Task: estimate the ML-r2SCAN+U shifted to the HSE06 gap result for orthorhombic NiGaF5 (C222_1, #20).
Answer: n∞ 1.501

Q: What does ML-r2SCAN+rVV10 shifted to the HSE06 gap give for orthorhombic YGa3Te2PbS6 (Pmmn, #59)?
A: The n∞ is 2.78.

Q: What does ML-r2SCAN+U shifted to the HSE06 gap give for monoclinic MnTlFeO6 (C2/c, #15)?
A: The n∞ is 2.83.

Q: What does ML-r2SCAN shifted to the HSE06 gap give for monoclinic Rb5BiCr4O16 (C2/c, #15)?
A: The n∞ is 1.93.

Task: estimate the ML-r2SCAN+rVV10 shifted to the HSE06 gap result for tetragonal Ca4GeAs4 (P4_2/nmc, #137).
Answer: n∞ 3.09

Q: What does ML-r2SCAN shifted to the HSE06 gap give for triclinic Cs5CdInPb3F16 (P-1, #2)?
A: The n∞ is 1.62.

Task: estimate the ML-r2SCAN shifted to the HSE06 gap result for tetragonal HfTa3SiB3O16 (P-4m2, #115).
Answer: n∞ 2.04

Task: estimate the ML-r2SCAN shifted to the HSE06 gap result for tetragonal LiCuBi2O2Te2 (P-4m2, #115).
Answer: n∞ 3.63

Q: What does ML-r2SCAN+rVV10 shifted to the HSE06 gap give for triclinic TaNbTe4H2 (P1, #1)?
A: The n∞ is 3.71.

Task: estimate the ML-r2SCAN+rVV10 shifted to the HSE06 gap result for CrBiTe3 (Pnma).
Answer: n∞ 4.20

Task: estimate the ML-r2SCAN shifted to the HSE06 gap result for orthorhombic Ca5Cd5B6O18F2 (Ima2, #46).
Answer: n∞ 1.74

Task: estimate the ML-r2SCAN shifted to the HSE06 gap + SOC result for Cs2Mn3(CO3)3F2 (P63/mmc).
Answer: n∞ 1.65

Q: What does ML-r2SCAN+U shifted to the HSE06 gap give for triclinic CaZr2Si4O12 (P1, #1)?
A: The n∞ is 1.78.

Q: What does ML-r2SCAN shifted to the HSE06 gap give for monoclinic BaPd(CrO4)2 (C2/m, #12)?
A: The n∞ is 2.21.

Task: estimate the ML-r2SCAN+rVV10 shifted to the HSE06 gap result for monoclinic LiSiS2 (P2/c, #13).
Answer: n∞ 2.30

Task: estimate the ML-r2SCAN+U shifted to the HSE06 gap result for monoclinic SrCoGe2O6 (C2/c, #15).
Answer: n∞ 1.84